Rough figures, taken from calculations and perturbed at random

Compound  Symmetry  System  Method  Remark  Result
monoclinic HfO2  -  complex of N at an O site and a H_i interstitial  approximate HSE06  -  defect-pair binding energy for N_O(-1) + H_i(+1) → N_O–H_i(0) 1.11 eV
α-quartz SiO2  -  complex of a vacant Si site and one H atom in an interstitial position at nearest-neighbour separation  approximate HSE06  v_Si–H_i(-1) may not be converged; the host may rearrange around v_Si(-2)  binding energy (positive if they attract) (v_Si(-2) + H_i(+1) → v_Si–H_i(-1)) 4.25 eV
wurtzite ZnO  -  nearest-neighbour pair of a single Zn vacancy and substitutional N on the O site  approximate HSE06  N_O–v_Zn(+3) can rearrange into a lower defect; N_O–v_Zn can rearrange into a lower defect; the host may rearrange around N_O(+3)  binding energy for N_O(+3) + v_Zn(0) → N_O–v_Zn(+3) 5.38 eV
wurtzite GaN  P63mc  In on the Ga site next to a missing Ga atom  approximate HSE06  In_Ga–v_Ga(+1) can rearrange into a lower defect; In_Ga–v_Ga can rearrange into a lower defect  fixed-charge binding energy (q = +1) -0.01 eV
zinc-blende GaAs  F-43m  nearest-neighbor pair of silicon in place of one arsenic atom and sulfur substituting for arsenic  approximate HSE06  -  binding energy at E_F = mid-gap 1.17 eV
monoclinic ZrO2  -  nearest-neighbour configuration of an extra F atom between lattice sites and F substituting for O  approximate HSE06  F_O–F_i(+2) can rearrange into a lower defect; F_O–F_i can rearrange into a lower defect; F_i(+1) can rearrange into a lower defect; F_i can rearrange into a lower defect  binding energy of the complex formed via F_O(+1) + F_i(+1) → F_O–F_i(+2) 0.02 eV
silicon  -  Zn substituting for Si in the first coordination shell of Se occupying one Si site  approximate HSE06  -  pair binding energy (Se_Si(+1) + Zn_Si(-1) → Se_Si–Zn_Si(0)) 2.84 eV
4H-SiC  -  nearest-neighbour configuration of a single Ge atom replacing Si and a single Ti atom replacing Si  approximate HSE06  -  binding energy of the -1 complex 0.22 eV